Estimates for ideal, clean interfaces

At the ML-r2SCAN+rVV10 level, the Sn (100)/K₂SO₄ (100) interface (remark: this method failed a lab check: work of separation) shows a work of separation of 0.2 J/m^2.
According to ML-r2SCAN+rVV10, the rhombohedral Al₂O₃ (0001)/CuBr (100) interface has a work of separation of 0.6 J/m^2.
At the ML-r2SCAN+rVV10 level, the ZnGeAs₂ (110)/Cu₂GeSe₃ (010) interface shows a work of separation of 1.4 J/m^2.
According to ML-r2SCAN+rVV10, the In (001)/Nb₂C (100) interface has a work of separation of 2.8 J/m^2.
According to ML-r2SCAN+rVV10, the Y₂BiO₂ (103)/V₂GaC (0001) interface has a work of separation of 2.6 J/m^2.
At the ML-r2SCAN+rVV10 level, the PdCoO₂ (0001)/cubic ZrO₂ (110) interface (remark: this method failed a lab check: work of separation) shows a work of separation of 2.5 J/m^2.
According to ML-r2SCAN+rVV10, C2/c Cu6Sn5(110) on P4mm PbTiO3(100) (remark: this method failed a lab check: work of separation) has a work of separation of 0.9 J/m^2.
According to ML-r2SCAN+rVV10, the Fe₃Al₂Si₄ (021)/Ir (110) interface has a work of separation of 5.1 J/m^2.
At the ML-r2SCAN+rVV10 level, R3c BiAlO3(11-20) on Fm-3m SrO(100) shows a work of separation of 1.2 J/m^2.
According to ML-r2SCAN+rVV10, the Al (111)/MgAl₂C₂ (0001) interface (remark: this method failed a lab check: work of separation) has a work of separation of 1.3 J/m^2.
At the ML-r2SCAN+rVV10 level, Fm-3m BaS(100) on F-43m GaSb(100) shows a work of separation of 0.7 J/m^2.
At the ML-r2SCAN+rVV10 level, the Ru (0001)/Ti₃AlC (100) interface shows a work of separation of 4.5 J/m^2.
According to ML-r2SCAN+rVV10, the Pb (111)/InP (100) interface (remark: this method failed a lab check: work of separation) has a work of separation of 1.2 J/m^2.
According to ML-r2SCAN+rVV10, the Hf₅Te₄ (100)/Gd₂BiO₂ (001) interface has a work of separation of 1.5 J/m^2.
According to ML-r2SCAN+rVV10, the Sn (100)/Yb (100) interface has a work of separation of 1.9 J/m^2.
According to ML-r2SCAN+rVV10, CuZn (110) deposited on rock salt-structured KBr (110) (remark: this method failed a lab check: a work of adhesion's change between two substrates) has a work of separation of 0.4 J/m^2.
According to ML-r2SCAN+rVV10, the Ta₂Ni (110)/Al (111) interface has a work of separation of 5.2 J/m^2.
According to ML-r2SCAN+rVV10, La (001) deposited on C-terminated antiperovskite-structured Ti₃AlC (001) (remark: this method has passed no lab check, and failed one on pairs that react) has a work of separation of 2.1 J/m^2.
According to ML-r2SCAN+rVV10, the Ru (0001)/Ir₃Si (101) interface has a work of separation of 5.5 J/m^2.
According to ML-r2SCAN+rVV10, the PtAl (111)/PtTe₂ (0001) interface has a work of separation of 1.7 J/m^2.
At the ML-r2SCAN+rVV10 level, the ZnV₂O₆ (001)/MgTa₂O₆ (100) interface shows a work of separation of 1.5 J/m^2.
According to ML-r2SCAN+rVV10, the CuMnAs (100)/NbSe₂ (0001) interface has a work of separation of 1.1 J/m^2.
According to ML-r2SCAN+rVV10, La (111) deposited on C-terminated tungsten carbide-structured WC (0001) (remark: this method has passed no lab check, and failed one on pairs that react) has a work of separation of 5.3 J/m^2.
According to ML-r2SCAN+rVV10, the MgPd (100)/Li₃As (0001) interface (remark: this method failed a lab check: work of separation) has a work of separation of 1.6 J/m^2.
At the ML-r2SCAN+rVV10 level, the Au (100)/PtSb (101̄1) interface shows a work of separation of 2.1 J/m^2.
At the ML-r2SCAN+rVV10 level, I4/mcm Ta2Ni(110) on Pmmn TaNi3(100) shows a work of separation of 5.5 J/m^2.
At the ML-r2SCAN+rVV10 level, Mg (0001) deposited on TiO₂ (001) (anatase type) (remark: this method failed a lab check: a work of adhesion's change between two substrates) shows a work of separation of 1.2 J/m^2.
At the ML-r2SCAN+rVV10 level, the InTe (111)/Ni₂In₃ (0001) interface shows a work of separation of 1.7 J/m^2.
At the ML-r2SCAN+rVV10 level, the Tm (101̄0)/GdNbO₄ (110) interface (remark: this method failed a lab check: work of separation) shows a work of separation of 2.1 J/m^2.
According to ML-r2SCAN+rVV10, the Cu₃TaTe₄ (110)/NaHF₂ (011̄2) interface has a work of separation of 0.3 J/m^2.
At the ML-r2SCAN+rVV10 level, the Ni₃P (110)/Rh (111) interface shows a work of separation of 3.5 J/m^2.
At the ML-r2SCAN+rVV10 level, Rh (001) deposited on scheelite-structured HfGeO₄ (112) (remark: this method failed a lab check: a work of adhesion's change between two substrates) shows a work of separation of 2.1 J/m^2.